Properties predicted by machine learning for known or invented materials (not calculations):

| Compound | Method | Remark | Result |
|---|---|---|---|
| GaAs0.6875Sb0.3125/In0.5625Ga0.4375P0.5625Sb0.4375 on InP(001) | ML-HSE06 + spin-orbit coupling | this method failed a lab check | valence band lineup (GaAs0.6875Sb0.3125 measured from In0.5625Ga0.4375P0.5625Sb0.4375) 0.1 eV |
| In0.125Ga0.875As0.9375P0.0625/InAs heterostructure on AlAs0.875P0.125(001) | ML-HSE06 + spin-orbit coupling | this method failed a lab check | valence band lineup (In0.125Ga0.875As0.9375P0.0625 measured from InAs) -0.3 eV |
| InP/In0.6875Al0.3125As0.5625P0.4375 heterostructure on AlAs0.5Sb0.5(001) | ML-HSE06 + spin-orbit coupling | this method failed a lab check | valence band lineup (InP measured from In0.6875Al0.3125As0.5625P0.4375) -0.1 eV |
| Al0.6875Ga0.3125P0.625Sb0.375/In0.0625Al0.9375As0.4375P0.5625 on GaAs(110) | ML-HSE06 + spin-orbit coupling | this method failed a lab check | valence band lineup (Al0.6875Ga0.3125P0.625Sb0.375 measured from In0.0625Al0.9375As0.4375P0.5625) 0.8 eV |
| InxGa1−xAs (x = 0.0625)/Al0.125Ga0.875As0.875Sb0.125 heterostructure on GaSb(001) | ML-HSE06 + spin-orbit coupling | this method failed a lab check | valence band lineup (In0.0625Ga0.9375As measured from Al0.125Ga0.875As0.875Sb0.125) 0.0 eV |
| In0.5625Ga0.4375As0.25P0.75/In0.6875Ga0.3125As0.5625P0.4375 heterostructure on InP(001) | ML-HSE06 + spin-orbit coupling | this method failed a lab check | valence band lineup (In0.5625Ga0.4375As0.25P0.75 measured from In0.6875Ga0.3125As0.5625P0.4375) 0.0 eV |
| ZnxCd1−xSe (x = 0.5625)/Si0.28125Ge0.625Sn0.09375 heterostructure on Ge(110) | ML-HSE06 + spin-orbit coupling | this method failed a lab check | valence band lineup (Zn0.5625Cd0.4375Se measured from Si0.28125Ge0.625Sn0.09375) -1.3 eV |
| In0.0625Al0.9375N/In0.3125Al0.5625Ga0.125N on AlN(0001) | ML-HSE06 + spin-orbit coupling | this method failed a lab check | valence band lineup (In0.0625Al0.9375N measured from In0.3125Al0.5625Ga0.125N) -0.8 eV |